Approximate values: calculated results with some random noise added.

With approximate r2SCAN+rVV10, the interfacial work of separation for tetragonal CaO2(001) covered by rhombohedral SbI3(10-11) is 0.08 J m-2.
Next is interstitial fluorine diffusion in diamond-cubic Si (Fd-3m, -1 charge state), where approximate r2SCAN meta-GGA puts the ΔEm for 3D migration at 0.36 eV.
The entry for Tb deposited on 3C-SiC(110) (remark: this method failed its lab check; 4f levels left out) records the approximate r2SCAN with HSE06 band edges ΦBp as 1.86 eV.
Entry for substitutional Se on the As site at the Al0.5Ga0.5As/GaAs(001) interface (2D concentration of 1.56×10¹⁴ atoms per cm²): approximate r2SCAN meta-GGA energy change on moving the impurity from the main interface site to the As site in the bulk of Al0.5Ga0.5As = about -0.05 eV.
For the interfacial work of separation of R-3m Ba3Nb2O8(0001) on Pmc21 AlInN2(100) [wurtzite (11-20)], approximate r2SCAN+rVV10 yields 1.05 J m-2.
This section concerns a complex of a lithium dopant on a gallium site and an oxygen dopant on a nitrogen site in wurtzite GaN, whose transition level ε(0/−) measured down from the CBM in approximate HSE06 hybrid DFT is 2.4 eV.
Approximate r2SCAN (VASP, on a learned potential's structure, cutoff ev: 450, mesh ang: 32, semicore: True) energy of segregation per defect for a Σ5(310) grain boundary in tungsten with sulfur replacing the host atom at the small-volume site: -3.1 eV.
If approximate HSE06 hybrid DFT is used for a complex of a magnesium dopant on a hafnium site and a magnesium dopant on a hafnium site in monoclinic HfZrO4 (Pc, atomically ordered alloy) (remark: the host may rearrange around Mg_Hf–Mg_Hf(0); the host may rearrange around Mg_Hf(0)), the resulting Eb for neutral defects (positive = bound) is about 2.41 eV.
For I-42d MgGeAs2(100) on P63/mmc GaS(0001), approximate r2SCAN+rVV10 with HSE06 band edges gives the conduction-band offset (MgGeAs2 minus GaS) as about 1.21 eV.
For a complex of a silicon dopant on a boron site and a silicon dopant on a boron site in h-BN (P6_3/mmc), the transition level ε(2+/+) measured down from the CBM at the approximate HSE06 hybrid DFT level of theory is 3.73 eV.
For AlP/Al0.6875Ga0.3125P on AlP(001), the conduction-band offset (Al0.6875Ga0.3125P minus AlP) expected from approximate HSE06 with spin–orbit coupling is 0.35 eV.
Checked the approximate PBE0 transition level ε(−/3−) measured from the VBM for a complex of an aluminum dopant on a silicon site and a germanium dopant on a silicon site in β-Si3N4 (remark: Al_Si–Ge_Si(-3) has rearranged away from the named sites; some electrons of Al_Si–Ge_Si(-3) may be the host's own) and got 5.66 eV.
Question: For vacancy-assisted diffusion of substitutional molybdenum on rhodium sites in fcc Rh (Fm-3m), what is the vacancy formation energy (Evf) in approximate r2SCAN meta-GGA? Answer: about 1.4 eV.
